Estimated by a model fitted to DFT

At the surrogate r2SCAN+rVV10 level, a cubic LuPd(100)/orthorhombic MgGeN$_{2}$(100) junction (remark: this method failed a lab check: work of separation) shows a work of separation W$_{sep}$ of 2.9 J/m2.
At the surrogate r2SCAN+rVV10 level, a tetragonal NbAs(001)/hexagonal PtSn(10$\bar{1}$0) junction shows a work of separation W$_{sep}$ of 3.1 J/m2.
At the surrogate r2SCAN+rVV10 level, a tetragonal NbRu(101)/cubic HfRu(100) junction shows a work of separation W$_{sep}$ of 5 J/m2.
At the surrogate r2SCAN+rVV10 level, a tetragonal NbTe$_{4}$(111)/face-centered cubic Pb(111) junction shows a work of separation W$_{sep}$ of 0.7 J/m2.
According to surrogate r2SCAN+rVV10, a rhombohedral Sb(0001)/cubic BP(111)B junction (remark: this method failed a lab check: work of separation) has a work of separation W$_{sep}$ of 0.6 J/m2.
According to surrogate r2SCAN+rVV10, a tetragonal Y$_{2}$BiO$_{2}$(001)/orthorhombic GdScO$_{3}$(001) junction (remark: this method failed a lab check: work of separation) has a work of separation W$_{sep}$ of 1.6 J/m2.
According to surrogate r2SCAN+rVV10, Fddd TiGe2(111) on P63/mmc Sc2O2S(0001) (remark: this method failed a lab check: work of separation) has a work of separation W$_{sep}$ of 0.4 J/m2.
According to surrogate r2SCAN+rVV10, an AlB2-type ThNi$_{2}$(10$\bar{1}$1)/A15 W(100) junction has a work of separation W$_{sep}$ of 4.4 J/m2.
At the surrogate r2SCAN+rVV10 level, Im-3m Ta(110) on P4/n SrBr2(100) (remark: this method failed a lab check: work of separation) shows a work of separation W$_{sep}$ of 0.8 J/m2.
At the surrogate r2SCAN+rVV10 level, I4/mmm ZrAl3(001) on I4/mmm In(101) shows a work of separation W$_{sep}$ of 1.7 J/m2.
At the surrogate r2SCAN+rVV10 level, N-terminated antiperovskite-type Ti$_{3}$AlN(001) covered by Ru(0001) (remark: this method has passed no lab check, and failed one on pairs that react) shows a work of separation W$_{sep}$ of 4.5 J/m2.
At the surrogate r2SCAN+rVV10 level, a tetragonal CuAlS$_{2}$(110)/cubic LuNiSb(110) junction shows a work of separation W$_{sep}$ of 1.3 J/m2.
At the surrogate r2SCAN+rVV10 level, P63/mmc Hf(0001) on P4/mmm Ba2Nb5O9(001) shows a work of separation W$_{sep}$ of 2.5 J/m2.
According to surrogate r2SCAN+rVV10, a cubic TaN(100)/cubic Rb$_{2}$Te(111) junction (remark: this method failed a lab check: work of separation) has a work of separation W$_{sep}$ of 0.3 J/m2.
According to surrogate r2SCAN+rVV10, a cubic RuAl(100)/monoclinic MgWO$_{4}$(010) junction (remark: this method failed a lab check: work of separation) has a work of separation W$_{sep}$ of 1.3 J/m2.
According to surrogate r2SCAN+rVV10, a hexagonal YSi$_{2}$(10$\bar{1}$0)/B2 SmRh(110) junction has a work of separation W$_{sep}$ of 2.7 J/m2.
According to surrogate r2SCAN+rVV10, a cubic CaF$_{2}$(110)/rhombohedral NaScO$_{2}$(0001) junction has a work of separation W$_{sep}$ of 1.1 J/m2.
At the surrogate r2SCAN+rVV10 level, Pm-3m MgPd(110) on P63/mmc Co(0001) shows a work of separation W$_{sep}$ of 3.1 J/m2.
At the surrogate r2SCAN+rVV10 level, a cubic LaPt$_{2}$(110)/α-Ta(100) junction shows a work of separation W$_{sep}$ of 3.9 J/m2.
According to surrogate r2SCAN+rVV10, an orthorhombic Nb$_{5}$B$_{6}$(010)/cubic CdSe(110) junction (remark: this method failed a lab check: work of separation) has a work of separation W$_{sep}$ of 2.3 J/m2.
According to surrogate r2SCAN+rVV10, a cubic ZrMo$_{2}$(111)/cubic Ir(111) junction has a work of separation W$_{sep}$ of 6.3 J/m2.
At the surrogate r2SCAN+rVV10 level, a rutile-type RuO$_{2}$(101)/hexagonal Co(0001) junction shows a work of separation W$_{sep}$ of 3 J/m2.
At the surrogate r2SCAN+rVV10 level, P6422 TaSi2(0001) on Pm-3m HfRu(111) shows a work of separation W$_{sep}$ of 5.1 J/m2.
According to surrogate r2SCAN+rVV10, a MAX-phase Zr$_{2}$InN(0001)/face-centered cubic Au(111) junction has a work of separation W$_{sep}$ of 3.8 J/m2.
At the surrogate r2SCAN+rVV10 level, a cubic ScPtSb(110)/monoclinic LaTaO$_{4}$(001) junction shows a work of separation W$_{sep}$ of 1.4 J/m2.
According to surrogate r2SCAN+rVV10, a cubic LaRh$_{2}$(111)/cubic CoSi$_{2}$(110) junction has a work of separation W$_{sep}$ of 3.1 J/m2.
According to surrogate r2SCAN+rVV10, Fd-3m YRh2(110) on Fm-3m Ir(100) has a work of separation W$_{sep}$ of 4.5 J/m2.
According to surrogate r2SCAN+rVV10, a body-centered cubic Na(100)/CuAu-I-type MnPt(001) junction has a work of separation W$_{sep}$ of 1.7 J/m2.
At the surrogate r2SCAN+rVV10 level, a hexagonal MoTe$_{2}$(0001)/6H SiC(0001)A junction shows a work of separation W$_{sep}$ of 0.6 J/m2.
At the surrogate r2SCAN+rVV10 level, Pmmn Ag3Sn(100) on I-42d MgSiAs2(100) (remark: this method failed a lab check: work of separation) shows a work of separation W$_{sep}$ of 1.1 J/m2.
At the surrogate r2SCAN+rVV10 level, an orthorhombic Pd$_{3}$B(001)/cubic HoTl(100) junction shows a work of separation W$_{sep}$ of 3.6 J/m2.
According to surrogate r2SCAN+rVV10, Fm-3m SrTe(100) on P21/m TiS3(10-1) has a work of separation W$_{sep}$ of 0.4 J/m2.